Estimates, from a fitted model

ML-estimated band gap [eV]:
CoGa₂Se₃.₉₅Te₀.₀₅ | 1.86
V₀.₉₂P₀.₀₈O₂ | 0.98
Li₀.₅Si₀.₇₅Ge₀.₂₅Pb₁.₇₅S₄ | 2.20
Al₀.₀₁Ga₀.₉₉As₀.₉₉N₀.₀₁ | 1.34
Pr₀.₀₅La₀.₉₅F₃ | 8.53
orthorhombic Cs₂MgSn₃O₈ [P2₁2₁2₁] | 3.83
Ag0.5Na0.5YbSe2 | 1.25
BrC0.0096N0.9504 | 3.04
tetragonal LiY(Mo₂O₅)₂ [P4₂/nbc] | 1.21
Zn₀.₁₃Hg₀.₈₇Se | 0.48
orthorhombic Gd₁.₁₆Sc₀.₈₄Se₃ [Cmcm] | 1.19
Mg3Bi1.99Se0.01 | 0.18
GdSc₂BiO₆ | 3.41
Ag₂HgI₃.₉₄Br₀.₀₆ | 2.41
Ag₃Al₃Mo₂O₁₀ | 2.44
SnGeH₅Br₃N₂ | 2.76